Surrogate-model predictions

wurtzite ZnO (P63mc), Ba on Zn's site next to interstitial C
functional: ML-predicted DFT-HSE06
complex binding energy (Ba<sub>Zn</sub><sup>0</sup> + C<sub>i</sub><sup>0</sup> -> (Ba<sub>Zn</sub>-C<sub>i</sub>)<sup>0</sup>, positive means attraction): 0.19 eV